# Approximate values from a learned model (not simulated directly)

[ML-r2SCAN] tetragonal InHf4Ge (#97): plasma energy in r2SCAN = 3.5 eV
[ML-r2SCAN] Er7V2Ni2Te5 (P-3m1): plasma frequency = 1.5 eV
[ML-r2SCAN] monoclinic Co2FeHf8 (#12): plasma frequency = 2.1 eV
[ML-r2SCAN] Ba6Sb3RuAu (Fm-3m): plasma frequency = 1.4 eV
[ML-r2SCAN] PrTa4Ni2P3 (Cmcm): plasma frequency = 2.8 eV
[ML-r2SCAN] cubic Rh3Zr (#221): plasma frequency = 6.2 eV
[ML-r2SCAN] Y3Al3CuTc2 (P-62m): plasma frequency = 3.1 eV
[ML-r2SCAN] orthorhombic Mg3Sr3Ba2 (#71): plasma frequency = 2.6 eV
[ML-r2SCAN] BaSrLaScSi4 (R-3): plasma frequency = 1.6 eV
[ML-r2SCAN] cubic Al8Co3Tm3 (#212): plasma frequency = 2.1 eV
[ML-r2SCAN] Sr2PtZn3Ge4 (P-4m2): plasma frequency = 4.9 eV
[ML-r2SCAN] tetragonal GaNi3Y2Si4 (#115): plasma frequency = 4.5 eV